Estimates, from a fitted model

For each compound: ML-estimated formation enthalpy [eV/atom]; ML-estimated Debye temperature [kelvins]; ML-estimated total thermal conductivity [W/(m K)]
Eu2Ga6Se11 = -1.14 215 1.03
Hg4O = -0.10 88.6 2.61
Li2Sn2O5 = -2.07 481 6.3
Ba2Sn = -0.68 144 0.70
Nb5Cu3 (#140) = 0.01 331 22.9
Rb3InBr6 = -1.67 122 0.52
tricalcium diarsenide = -1.28 296 2.84
Yb(HS)3 = -0.92 272 2.14